Surrogate-model predictions for known or invented materials (not first-principles results)

We ran ML-r2SCAN+rVV10 with HSE06 band edges on Sr2GeSe4 (010)/tetragonal HfO2 (100) and found that its valence offset (film less substrate) is 1.98 eV.